Machine-learning estimates for known or invented materials.

| compound | space group | system | theory | remark | defect formation energy E_f (EF at midgap, most favorable chemical potentials) [eV] |
|---|---|---|---|---|---|
| GeAs₄Te₇ | No. 164 | Te-site N (NTe) | an ML model of the study of a defect (r²SCAN+rVV10, against HSE06's band edges) | further charges may be stable | 2.35 |